Interstitial scandium in scandium molybdate (Sc2Mo3O12) (Pbcn) was studied in ML-r2SCAN with HSE06 band edges (remark: further charges may be stable), where its charge-state transition level (+/0) referenced to the VBM equals 4.5 eV.
a ScAu/InAs(001) stack was studied in ML-DFT-r2SCAN, where its interface energy per unit area equals -0.1 J/m².